Estimates, from a fitted model

Columns: ML-estimated forbidden gap [eV]; ML-estimated mean atomic volume [Å³]; ML-estimated energy of formation [eV per atom]; ML-estimated thermal conductivity [W m⁻¹ K⁻¹]; ML-estimated volume modulus [GPa]
aluminum iron oxide Al0.3Fe1.7O3: 2.25 10.2 -1.96 7.6 207
silver hafnium sulfide AgHfS2: 1.63 19.9 -1.24 2.5 79
HTm5BaO9: 5.07 13.4 -3.58 1.7 132
cesium titanium tungsten oxide CsTi0.52W1.48O6: 3.36 15.3 -2.48 1.3 74
Rb2Mo3O16S3: 3.00 15.3 -1.77 1.8 25.9
strontium calcium antimonide Sr1.94Ca0.06Sb: 0.46 36 -1.00 1.1 34.5
Be0.01Zn0.99P2Ge: 2.01 20 -0.28 27 80
Sn3Ge(AsSe4)2: 1.08 26 -0.35 0.67 32.2
sodium gallium tin oxide Na3GaSn3O9: 3.73 12.1 -2.02 4.2 120
strontium hafnium titanium oxide SrHf0.63Ti0.37O3: 3.66 13.0 -3.60 4.1 157
magnesium zinc barium oxide Mg2ZnBaO4 (Fm-3m): 4.43 13.2 -2.71 2.4 107
hafnium yttrium oxide Hf0.9Y0.1O1.9: 5.79 11.6 -3.87 3.2 192
SmCl0.7Br2.3: 4.44 28 -2.34 0.66 29.9
Ir0.67S1.8O0.2: 1.24 16.2 -0.51 10 127
Ca0.96Sr0.04Sb2O6: 4.23 13.4 -2.14 9 102
ZrAs2H4O9: 5.18 11.6 -1.76 2.5 44.1